La1 Ni4 Pd2 (I4/mmm) | ML-r²SCAN | predicted band gap: 0.0 eV
Cs₃Bi₂Br₉ perovskite, Te(Br) | ML-r²SCAN+rVV10 with HSE06 band edges (remark: further charges may be stable) | transition level above valence band (0/-1): 1.3 eV
Al₀.₁₈₇₅Ga₀.₈₁₂₅As₀.₆₈₇₅Sb₀.₃₁₂₅/In₀.₆₈₇₅Al₀.₃₁₂₅As₀.₇₅Sb₀.₂₅ heterostructure, (001) orientation, at the in-plane lattice constant of InP | ML-HSE06 with spin–orbit coupling (remark: this method failed a lab check) | electron barrier from the first layer into the second: -0.2 eV
Hg1 Li1 O2 Rb1(001) slab (P4/nmm) | ML-r²SCAN | ionization energy: 3.2 eV
In0.0625Al0.8125Ga0.125N/In0.125Al0.875N on GaN(0001) | ML-HSE06 with spin–orbit coupling (remark: this method failed a lab check) | electron barrier from the first layer into the second: -0.2 eV
Hf1 Hg1 Pt1(131) slab (Cmcm) | ML-r²SCAN | work function: 4.3 eV
Ba5 O1 P2 Se1 (Cmc2₁) | ML-r²SCAN+rVV10 | mean electron mass: 0.4 m_e
Ag1 Br1 P4 S3 (P1̄) | ML-r²SCAN+rVV10 | mean electron mass: 1.7 m_e
In1 O6 Rh1 Sn1 (P3̄1c), v(In)×, In-rich limit | ML-r²SCAN | defect formation energy: 6.9 eV
cubic CsF(100) deposited on cubic CdTe(110) | ML-r²SCAN+rVV10 with HSE06 band edges | valence offset (film less substrate): -2.9 eV
cubic AgCl(110) deposited on cubic AgSbF₆(100) | ML-r²SCAN+rVV10 with HSE06 band edges | valence offset (film less substrate): 1.5 eV
Ba1 Ga2 O4 (Pna2₁) | ML-r²SCAN+rVV10 (remark: without LO-TO splitting) | top optical phonon: 789 cm-1
largely disordered Ru₃Sr–HfO₂ interface | ML-r²SCAN (remark: a learned potential made the glass) | unrelaxed work of separation: 3.3 J/m²
C3 Mg9 N2 (Pnnm) | ML-r²SCANh | energy of formation: -0.2 eV/atom
K1 Na1 P2 Se4(010) slab (P1̄) | ML-r²SCAN+rVV10 | surface energy: 0.2 J/m2
SiO₂/HfO₂ (amorphous, oxide dipole layer with Be/V = 75/25) | ML-r²SCAN (remark: a learned potential made the glass; this method failed a lab check; the HfO2 is largely crystalline) | threshold shift: 0.09 V
Mn1 Nd1 O6 Sr1 V1 (P2₁) | ML-r²SCAN+U (remark: 4f levels left out) | predicted band gap: 0.9 eV
amorphous Ga₂O₃-SiO₂-ZnO (molar ratio 52.7:27.5:19.8) | ML-r²SCAN+rVV10 (remark: a learned potential made the glass) | formation energy: -2.1 eV/atom
amorphous Y₂O₃-SiO₂ (molar ratio 53.8:46.2) | ML-r²SCAN with HSE06's shift (remark: a learned potential made the glass; this method failed a lab check) | predicted Tauc gap: 5.8 eV
1L-WSSe (Se side down) supported on In(001) | ML-r²SCAN+rVV10 | unrelaxed work of separation: 0.4 J/m²
Sn1 Te2 (P3̄m1) | ML-r²SCAN+rVV10 | predicted band gap: 0.0 eV
amorphous Si₀.₇Al₀.₃O₁.₁₅N₀.₄₇ | ML-r²SCAN (remark: a learned potential made the glass) | static dielectric constant: 6.4
tetragonal Co₂B(110) on cubic SrS(100) | ML-r²SCAN+rVV10 (remark: this method failed a lab check) | work of separation: 1.5 J/m²
crystalline BeRu on amorphous HfSiO4 | ML-r²SCAN (remark: a learned potential made the glass) | unrelaxed work of separation: 1.7 J/m²
M′-fergusonite-type YTaO₄(1̄11)–Sb(0001) interface | ML-r²SCAN+rVV10 (remark: this method failed a lab check) | work of separation: 0.3 J/m²
C40-type TaSi₂(101̄1)–Mo(110) interface | ML-r²SCAN+rVV10 (remark: this method failed a lab check) | work of separation: 4.3 J/m²
In1 La1 Ni1(101̄0) slab (P6̄2m) | ML-r²SCAN | surface energy: 1.1 J/m2
Ac1 Mo2 Na1 O8 (C2/m) | ML-r²SCAN | predicted band gap: 4.2 eV
Rb6Ce2FeBi2B4O17 (R3m) | ML-r²SCAN+U and HSE06 | electronic permittivity: 3.5
BiAl0.5Lu0.5O3/Y0.5Bi0.5Al0.25Sc0.75O3 on AgNbO3(001) | an ML model of a dielectric-dependent hybrid with spin–orbit coupling (remark: this method failed a lab check) | electron barrier from the first layer into the second: 1.0 eV
Cu4 Gd1 Pd1 (F4̄3m) | ML-r²SCAN | plasma frequency: 4.1 eV
Zn4InGa7Si4P16 (I-4), temperature: 300 | ML-r²SCAN | mean lattice thermal conductivity with one isotope of each element at 300 K by the Boltzmann equation in r2SCAN: 30 W/(m K)